Rough figures, taken from calculations and perturbed at random

We ran approximate HSE06 on interstitial F and substitutional Li on the Zn site on neighbouring sites in InGaZnO4 (space group P2/m) (an ordered alloy) (remark: Li_Zn–F_i(0) can rearrange into a lower defect; Li_Zn–F_i can rearrange into a lower defect) and found that its E(0/-1) − E_VBM is 0.91 eV.